Estimates, from a fitted model

# ML-estimated bandgap [eV]; ML-estimated melting temperature [K]; ML-estimated coefficient of linear thermal expansion [ppm/°C]
Cu0.1Li0.9GaO2 is 3.06 1600 11
Mg0.11SSr0.89 is 4.12 2200 14
Ba2Cu2MoS5 is 1.07 1400 14
Cu2GeS2.1Te0.9 is 1.22 990 10
Sn0.92Ni0.08Cl4 is 3.40 360 27
Rb1.96Cs0.04PtCl6 is 2.15 770 42
CdCr2Te4 is 0.68 1300 8
PRuO is 1.51 1700 6.5
CrCuSi0.1Ge0.9O4 is 2.75 1600 7.3
Lu0.62Pr0.38VO4 is 3.45 2000 4.3
KAlTe2 is 2.66 1100 28
Ba3B1.64Sb0.36S6 is 2.94 1300 16
Zn4AgP3 is 1.27 1300 13
Ba1.6Mg0.4Sb2Te5 is 0.63 1000 18
AsHgLiS4 is 2.47 820 14
K3Ge2Sb3Se4S6 is 1.90 800 24
KNa3La2Te5 is 2.10 1200 21
Ti2ZnNiO6 is 2.76 1700 10
In0.66Ga0.34P is 1.76 1300 5.4
copper metastannate is 2.73 1700 8
InS0.06N0.94 is 1.15 1600 4.8
MgW0.25Mo0.75Se4 is 1.33 1100 14
KZnBi3As4 is 0.49 720 18
Mg0.25Zn0.75SO4 is 6.70 1000 12
Na0.99Cu0.01YTe4O10 is 3.76 1100 17
CsSn0.6Ge0.4Br3 is 1.93 720 28
LaC4H9O12 is 4.64 580 23
Sr2GdSO6 is 5.27 1900 12
RuAs1.8P0.2 is 0.77 1500 8
Sc0.22Al0.78N is 5.22 2400 4.8
Cd0.15Mg0.85Se is 3.45 1500 10
Rb2Gd2Ga2Te7 is 1.50 1100 20